Surrogate-model predictions

## Fm-3m HfB12(110) on P4/mmm FeNi(001)
ML-r²SCAN+rVV10 results
work of separation: 5.78 J m-2

## Fm-3m NdS(100) on Pbcn AlTaO4(010)
ML-r²SCAN+rVV10 results
remark: this method failed a lab check: work of separation
work of separation: 1.09 J m-2

## Cmc21 Bi2SiO5(100) on Fm-3m RbBr(100)
ML-r²SCAN+rVV10 results
work of separation: 0.46 J m-2

## cubic YSe (100) covered by L12 ThRh3 (100)
ML-r²SCAN+rVV10 results
work of separation: 3.09 J m-2

## rhombohedral MgTiO3 (0001) covered by antifluorite Be2C (111)
ML-r²SCAN+rVV10 results
work of separation: 1.97 J m-2

## tetragonal MoO2 (100) covered by B2 PrMg (100)
ML-r²SCAN+rVV10 results
work of separation: 3.29 J m-2

## P41212 TeO2(110) on Pmn21 Ag3AsS4(010)
ML-r²SCAN+rVV10 results
work of separation: 0.44 J m-2

## TiAl (101)/C (0001) (graphite type) stack
ML-r²SCAN+rVV10 results
remark: this method failed its lab check
work of separation: 0.51 J m-2

## Pm-3m NdZn(100) on F-43m GaAs(100)
ML-r²SCAN+rVV10 results
remark: this method failed a lab check: work of separation
work of separation: 2.5 J m-2

## hcp Os (10-11) covered by tetragonal CoSn2 (110)
ML-r²SCAN+rVV10 results
work of separation: 3.87 J m-2

## rhombohedral Bi2Te3 (0001) covered by cubic ScAl3 (111)
ML-r²SCAN+rVV10 results
remark: this method failed a lab check: work of separation
work of separation: 0.72 J m-2

## monoclinic Al2Ge2O7 (110) covered by C15 YRh2 (111)
ML-r²SCAN+rVV10 results
remark: this method failed a lab check: work of separation
work of separation: 2.96 J m-2

## P4/nmm PbBrF(001) on F-43m CdSe(110)
ML-r²SCAN+rVV10 results
work of separation: 0.32 J m-2

## monoclinic YTaO4 (001) covered by rhombohedral Ga2O3 (01-12)
ML-r²SCAN+rVV10 results
work of separation: 2.22 J m-2

## tetragonal TiAl3 (112) covered by orthorhombic Hf3AlN (001)
ML-r²SCAN+rVV10 results
work of separation: 2.97 J m-2

## cubic PbTiO3 (100) covered by tetragonal InBi (001)
ML-r²SCAN+rVV10 results
remark: this method failed a lab check: work of separation
work of separation: 0.43 J m-2

## P-62m TaN(11-20) on P4/nmm PbClF(001)
ML-r²SCAN+rVV10 results
remark: this method failed a lab check: work of separation
work of separation: 0.36 J m-2

## antiperovskite K3AuO (110) covered by cubic FeRh (110)
ML-r²SCAN+rVV10 results
remark: this method failed a lab check: work of separation
work of separation: 1.67 J m-2

## P6/mmm YGa2(0001) on Fm-3m TiN(100)
ML-r²SCAN+rVV10 results
work of separation: 1.64 J m-2

## cubic InP (100) covered by cubic ScAl3 (100)
ML-r²SCAN+rVV10 results
remark: this method failed a lab check: work of separation
work of separation: 2.2 J m-2

## cubic Mo3Ge (100) covered by hexagonal NbSi2 (10-10)
ML-r²SCAN+rVV10 results
work of separation: 4.75 J m-2

## cubic HfO2 (111) covered by orthorhombic K2PtS2 (001)
ML-r²SCAN+rVV10 results
work of separation: 0.41 J m-2

## rhombohedral CdCN2 (01-12) covered by fcc Pd (100)
ML-r²SCAN+rVV10 results
remark: this method failed a lab check: work of separation
work of separation: 1.28 J m-2

## Be (0001)/BN (110) (zinc blende type) stack
ML-r²SCAN+rVV10 results
remark: this method failed its lab check
work of separation: 1.51 J m-2